Estimates, from a fitted model

Columns: ML-estimated bandgap [eV]; ML-estimated volume per atom [Å³ per atom]; ML-estimated CTE [10⁻⁶/K]; ML-estimated ΔH_f [eV/atom]; ML-estimated thermal conductivity [W/(cm K)]
Rb2PtN2 = 1.18 23.3 26 -0.21 0.0238
SrCu₁.₉₇Zn₀.₀₃O₃ = 1.03 13.27 14 -1.6 0.0498
BiH₆C₃S₂Cl₂N = 2.77 14.63 24 -0.20 0.0113
EuAs₀.₆P₀.₄Se₃ = 1.46 26.7 14 -1.1 0.0096
K₂Cd(SiSe₃)₂ = 2.65 28.2 20 -0.9 0.0072
As0.56Sb0.44Al0.7Ga0.3 = 1.47 25.2 5.2 -0.40 0.093
Li₂ZrMoS₆ = 1.56 20.0 18 -1.2 0.0173
Bi₂Te₂.₂₅Se₀.₇₅ = 0.24 32.6 15 -0.19 0.0107
Ge₀.₆₁Sn₀.₃₉O₂ = 4.05 10.72 4.9 -2.0 0.309
Ti₂O₂F₃ = 1.57 12.29 13 -3.5 0.0256
SrPr₆AsH₃O₁₄ = 4.56 13.63 12 -3.0 0.0135
Ba2LaTa3O11 = 3.90 14.52 10 -3.4 0.0152
Sr₂Bi₂S₃O₂ = 1.75 22.8 16 -1.7 0.0114
In₂Se₀.₅Te₂.₅ = 1.07 34.7 10 -0.47 0.0087
CeSbO4 = 3.03 13.89 7.8 -2.7 0.0422
Ca₃LaZn₃P₅ = 0.93 21.3 13 -1.1 0.0195
Bi₂Te₄SO₁₄ = 3.56 14.91 16 -1.3 0.0095
Sr₃Tb₂P₄S₁₆ = 3.16 23.6 14 -1.3 0.0100
K2Cs3Ge4Al3Se15 = 2.43 30.8 21 -1.0 0.0068
CoAuTeS6 = 1.08 20.8 16 -0.13 0.0218
K2LiPrCl6 = 6.54 27.1 33 -2.4 0.0079
CsScRbS₃ = 2.62 30.6 22 -1.7 0.0117
Ag₁.₈S₀.₉₂Se₀.₀₈ = 1.07 19.50 21 -0.12 0.00271
Ag0.5BrLi0.5 = 3.60 23.1 37 -1.1 0.0065
In₁.₇₉Cu₀.₂₁Se₂.₆₅ = 1.25 27.6 11 -0.60 0.0159
SrBiS₃ (P2₁/c, monoclinic) = 1.20 25.6 16 -1.1 0.0074
PrLiO₃ = 3.34 11.64 16 -2.8 0.0246
Zn₀.₉₆Ga₀.₀₅P₀.₀₄Se₀.₉₅ = 2.48 22.7 8 -0.8 0.059
BaHfH₆O₆ = 5.40 10.31 19 -2.0 0.0113
Ho5Se7 = 1.88 25.5 11 -2.1 0.0257
SrSnS₃ = 1.68 23.0 14 -1.3 0.0102
Na₃CsO₂ (P2₁/c, monoclinic) = 3.03 18.11 29 -1.4 0.0167